Estimates, from a fitted model

# ML-estimated band gap [electronvolts]; ML-estimated thermal conductivity [W/(m K)]; ML-estimated bulk modulus B [GPa]; ML-estimated atomic volume [Å³]; ML-estimated Debye temperature θ_D [K]
Ba2ScSb0.9V0.1O6 = 3.51 5.2 156 13.76 519
Ba1.764H2.529I0.94Br0.06 = 3.06 1.6 25.8 24.2 203
Cs2AgBiBr1.52I4.48 = 1.99 0.28 19.4 41.6 120
lutetium neodymium vanadium oxide Lu0.91Nd0.09VO4 = 3.71 7.0 140 13.09 404
Al7P3Se11Zn5 = 2.75 2.9 51 22.7 288
calcium gallium aluminum nitride Ca6Ga0.7Al0.3N5 = 2.00 2.8 81 17.17 428
copper indium gallium selenide CuIn4.8Ga0.2Se8 (No. 111) = 1.16 2.2 36.7 27.0 201
rubidium yttrium tungsten oxide Rb3YW3O12 = 4.12 1.1 45.7 17.46 259